Machine-learning estimates, not calculations

Fm-3m Ir(100)/Pnma YScO3(100) junction by ML-r²SCAN+rVV10 (remark: this method failed a lab check: work of separation) => W_sep 2.04 J m⁻²
P6_3/mmc Mg(10-11)/I-42d CdSiAs2(101) junction by ML-r²SCAN+rVV10 (remark: this method failed a lab check: work of separation) => W_sep 1.01 J m⁻²
P6_3/mmc Er(0001)/P-31m Ta2N(0001) junction by ML-r²SCAN+rVV10 => W_sep 4.16 J m⁻²
P-3m1 Mg3Sb2(0001)/Pnma Sb2S3(100) junction by ML-r²SCAN+rVV10 => W_sep 0.55 J m⁻²
Pnma HfSi(001) on Pnma YF3(101) by ML-r²SCAN+rVV10 (remark: this method failed a lab check: work of separation) => W_sep 0.85 J m⁻²
P6_3mc MoN(10-10)/I4/mmm Sr3Ti2O7(001) junction by ML-r²SCAN+rVV10 (remark: this method failed a lab check: work of separation) => W_sep 1.61 J m⁻²
Ru(0001)/TiB(210) stack by ML-r²SCAN+rVV10 (remark: this method has passed no lab check, and failed one on pairs that react) => W_sep 5.73 J m⁻²
Pm-3m MgPd(110)/P6_3/mmc Ti2GaC(0001) junction by ML-r²SCAN+rVV10 => W_sep 3.39 J m⁻²